Surrogate-model predictions

ferroelectric orthorhombic HfO2, iodine substituting for oxygen next to a Ni_Hf substitution
functional: estimated HSE06
remark: shallow levels aren't counted
energy of the -2/-3 transition below the conduction band bottom: 0.57 eV

alpha-Al2O3, Fe at a site normally held by Al next to an extra Cr atom between lattice sites
functional: ML-HSE06
remark: shallow levels aren't counted
transition level below conduction band (-2/-3): 0.23 eV

β-Si3N4, lanthanum in place of one silicon atom next to zinc in place of one silicon atom
functional: estimated HSE06
remark: shallow levels aren't counted
transition level below conduction band (-1/-2): 4.03 eV

cubic Sc2O3 (Ia-3), Ca on Sc's site next to F on O's site
functional: ML-predicted HSE06
remark: shallow levels aren't counted
energy of the -1/-2 transition below the conduction band bottom: 0.03 eV

wurtzite GaN, N at an interstitial site as a nearest neighbour of a single Ga vacancy
functional: estimated HSE06
remark: shallow levels aren't counted
depth of the -1/-2 level below the CBM: 0.57 eV

zinc-blende ZnSe, complex of Li substituting for Zn and the Mn_Zn substitutional defect at nearest-neighbour separation
functional: surrogate HSE06
remark: shallow levels aren't counted
CBM-referenced depth of ε(-1/-2): 0.04 eV

rutile GeO2, substitutional chlorine on the oxygen sublattice next to a nitrogen atom occupying an oxygen site
functional: surrogate HSE06
remark: shallow levels aren't counted
energy of the +1/0 transition below the conduction band bottom: 2.06 eV

anatase (TiO2), complex of a Mn atom occupying a Ti site and a H interstitial
functional: ML-estimated HSE06
remark: shallow levels aren't counted
transition level below conduction band (+2/+1): 2.43 eV